Estimated by a model fitted to DFT

Compound & Space group & Case & Functional & Remark & Result \\
\hline
monoclinic HfO$_{2}$ & P2$_{1}$/c, no. 14 & defect pair of the vanadium interstitial and a N-for-O substitution & surrogate HSE06 & shallow levels aren't counted & transition level (+7/+6) below E$_{c}$ 5.11 eV \\
3C-SiC & - & complex of O substituting for Si and interstitial Fe & ML-HSE06 & shallow levels aren't counted & E_C − ε(+2/+1) 1.46 eV \\